Estimates for ideal, clean interfaces

Formula; Method; Remark; Work of interfacial separation [J/m2]
BiInO₃ (100)/PrScO₃ (100) stack; ML-estimated r²SCAN+rVV10; -; 2.5
MoP (10-10)/SrSi₆N₈ (100) stack; ML-estimated r²SCAN+rVV10; this method failed a lab check: work of separation; 1.4
P6422 TaSi2(10-10) on Pm-3m CoGa(110); ML-estimated r²SCAN+rVV10; -; 3.2
Fm-3m Rb2Te(110) on I41/amd CaCrO4(101); ML-estimated r²SCAN+rVV10; -; 0.6
SnSe (100) (Pnma)/Ga₄GeO₈ (001) stack; ML-estimated r²SCAN+rVV10; -; 0.5
Fm-3m LaTe(100) on Pmmn Ag3Sn(001); ML-estimated r²SCAN+rVV10; -; 1.2
LaTe (100)/Ba₄As₂O (001) stack; ML-estimated r²SCAN+rVV10; this method failed a lab check: work of separation; 0.5
RuAl (100)/TbHg (100) stack; ML-estimated r²SCAN+rVV10; -; 4.5
Fm-3m LaS(100) on Fm-3m CoO(100); ML-estimated r²SCAN+rVV10; this method failed a lab check: work of separation; 0.9
Pt (110)/TaMoN (001) stack; ML-estimated r²SCAN+rVV10; -; 2.8
SrGa₄ (112)/MoP (0001) stack; ML-estimated r²SCAN+rVV10; -; 3.2
Ir₂P (110)/ScAl₃ (110) stack; ML-estimated r²SCAN+rVV10; -; 4.3